Learned estimates of DFT results for materials that may not exist (not simulated directly):

ML-r2SCAN run on orthorhombic CaIn2GeN4 (Pmn2_1), neutral V(N), N-rich regime finished: energy of formation = 1.76 eV
ML-r2SCAN run on orthorhombic Ga2SiNi6Ag3Pd6 (Pmmn) finished: bulk resistivity at room temperature = 12.0 μΩ-cm
ML-r2SCAN+rVV10 run on triclinic C22H18Cr2HgO10 (P-1) finished: effective mass of holes = 31.2 mₑ
ML-r2SCAN run on PdTa2O6 (P1), at 300 K finished: lattice thermal conductivity without isotope scattering = 7.3 W/m-K
ML-r2SCAN run on orthorhombic Zr2CSn (C222_1) finished: Drude plasma frequency = 4.09 eV
ML-r2SCAN run on monoclinic LaCoAu (P2_1/c) finished: Drude plasma frequency = 1.83 eV
ML-r2SCAN run on ZrTi4N5 (R-3m) finished: bulk modulus B = 285 GPa
ML-r2SCAN run on trigonal Fe6Ta2Mo (P-3) finished: Drude plasma frequency = 2.81 eV